Rough figures, taken from calculations and perturbed at random

[approximate HSE06 hybrid DFT] AlAs, migration of the Be_Al–v_Al pair, -4 charge state (remark: The guest and the vacancy have formal charges of one sign, so they may repel, and be kept together only by the definition): Em (3D) = 2.05 eV
[approximate HSE06 hybrid DFT] GaP, complex formed by a missing gallium atom and a zinc-on-gallium substitution (VGa–ZnGa) (remark: Zn_Ga–v_Ga(-1) can rearrange into a lower defect; the host may rearrange around Zn_Ga–v_Ga(-1); Zn_Ga–v_Ga can rearrange into a lower defect; v_Ga can rearrange into a lower defect): association energy (positive if bound) for (Zn_Ga–v_Ga)^- from Zn_Ga^- + v_Ga^0 = 0.11 eV
[approximate HSE06 hybrid DFT] zinc-blende GaAs [F-43m], Ga on As's site next to a vacancy of As (remark: Ga_As–v_As can rearrange into a lower defect; v_As can rearrange into a lower defect): association energy (positive if bound) for Fermi energy at mid-gap = 0.88 eV
[approximate HSE06 hybrid DFT] monoclinic Ga2O3, complex formed by a zinc-on-gallium substitution and an iron-on-gallium substitution (ZnGa–FeGa): association energy (positive if bound) for Fermi level at the host's own trapped hole's level = -0.08 eV
[approximate HSE06 hybrid DFT] monoclinic ZrO2 [P21/c, #14], complex formed by a germanium-on-zirconium substitution and a calcium-on-zirconium substitution (GeZr–CaZr) (remark: the host may rearrange around Ca_Zr–Ge_Zr(0)): E(2-/0) - E_VBM = 1.51 eV
[approximate r2SCAN meta-GGA] ZnO, Fe_i diffusion, +2 charge state, unpaired electrons: 4: migration energy barrier Em parallel to the (0 0 1) plane = 0.85 eV
[approximate HSE06 hybrid DFT] monoclinic HfO2, complex formed by a tantalum-on-hafnium substitution and a strontium-on-hafnium substitution (TaHf–SrHf): association energy (positive if bound) for (Sr_Hf–Ta_Hf)^0 from Sr_Hf^- + Ta_Hf^+ = 0.7 eV
[approximate HSE06 hybrid DFT] diamond cubic Si [Fd-3m], Al on Si's site next to B on Si's site: association energy (positive if bound) for (Al_Si–B_Si)^- from Al_Si^- + B_Si^- + h⁺ = 0.16 eV